Surrogate-model predictions

I4/mcm Ir3Si(101) on Pnma GdGaO3(110); ML-estimated r2SCAN+rVV10 (remark: this method failed a lab check: work of separation); work of separation per unit area 1.89 J/m^2
P-6m2 WC(10-11) on Fm-3m YSb(100); ML-estimated r2SCAN+rVV10; work of separation per unit area 2.14 J/m^2
YCu₅(10-10)/ZnCO₃(10-14) stack; ML-estimated r2SCAN+rVV10 (remark: this method failed a lab check: work of separation); work of separation per unit area 1.39 J/m^2
Cr(110)/NiSi(011) stack; ML-estimated r2SCAN+rVV10 (remark: this method has passed no lab check, and failed one on pairs that react); interface separation energy 3.79 J/m^2
LaRh(010)/Sr₃V₂O₈(0001) stack; ML-estimated r2SCAN+rVV10 (remark: this method failed a lab check: work of separation); work of separation per unit area 0.99 J/m^2
AuZn(100)/BaMg₂As₂(10-11) stack; ML-estimated r2SCAN+rVV10 (remark: this method failed a lab check: work of separation); work of separation per unit area 1.09 J/m^2
YPt₃(110)/LaNi₂(110) stack; ML-estimated r2SCAN+rVV10; work of separation per unit area 3.98 J/m^2
Nb₃Si(100)/MgPdF₆(01-12) stack; ML-estimated r2SCAN+rVV10 (remark: this method failed a lab check: work of separation); work of separation per unit area 5 J/m^2
Y₃TaO₇(100)/SrN₂O₆(110) stack; ML-estimated r2SCAN+rVV10; work of separation per unit area 1.02 J/m^2
Ti₃InN(111)/Ti₆O(0001) stack; ML-estimated r2SCAN+rVV10; work of separation per unit area 4.85 J/m^2
Ag(100)/AlB₂(10-12) stack; ML-estimated r2SCAN+rVV10; work of separation per unit area 1.98 J/m^2
Pm-3m SrTl(100) on P-3m1 CaMg2Sb2(0001); ML-estimated r2SCAN+rVV10 (remark: this method failed a lab check: work of separation); work of separation per unit area 0.96 J/m^2